Machine-learning estimates, not calculations

| formula | functional | remark | result |
|---|---|---|---|
| Pm-3m ZrRu(110)/R-3m NaRhO2(0001) stack | ML-predicted r²SCAN+rVV10 | this method failed a lab check: work of separation | work of separation per unit area 0.91 J/m^2 |
| P6_3/mmc Lu(0001)/Pnma Ni2Si(001) stack | ML-predicted r²SCAN+rVV10 | - | work of separation per unit area 4.11 J/m^2 |
| Im-3m Ta(111) on Pm-3m ZrIr3(100) | ML-predicted r²SCAN+rVV10 | - | work of separation per unit area 6.05 J/m^2 |
| Sb(0001) on top of Ta3N5(110) | ML-predicted r²SCAN+rVV10 | this method failed its lab check | interface separation energy 0.48 J/m^2 |
| P4/nmm LaCuOS(001)/P4_2/nmc HfO2(001) stack | ML-predicted r²SCAN+rVV10 | - | work of separation per unit area 0.82 J/m^2 |
| Fd-3m YRh2(100)/Pnma CaTiO3(100) stack | ML-predicted r²SCAN+rVV10 | this method failed a lab check: work of separation | work of separation per unit area 1.77 J/m^2 |
| P-3m1 AgScSe2(10-12)/R-3m KLaO2(0001) stack | ML-predicted r²SCAN+rVV10 | - | work of separation per unit area 0.3 J/m^2 |
| P63/mcm Zr5Al3C(10-10) on I4/mmm TiAl3(001) | ML-predicted r²SCAN+rVV10 | - | work of separation per unit area 3.37 J/m^2 |
| P6_3/mmc Ta2AlC(0001)/Fddd RuGa2(001) stack | ML-predicted r²SCAN+rVV10 | this method failed a lab check: work of separation | work of separation per unit area 4.72 J/m^2 |
| Fm-3m MgSe(100) on Pm-3m CsPbBr3(110) | ML-predicted r²SCAN+rVV10 | - | work of separation per unit area 0.23 J/m^2 |
| Im-3m Na(100)/Pm-3m LaPd3(100) stack | ML-predicted r²SCAN+rVV10 | - | work of separation per unit area 1.76 J/m^2 |
| Fm-3m Ni(100)/Pm-3m BaNbO3(110) stack | ML-predicted r²SCAN+rVV10 | - | work of separation per unit area 1.9 J/m^2 |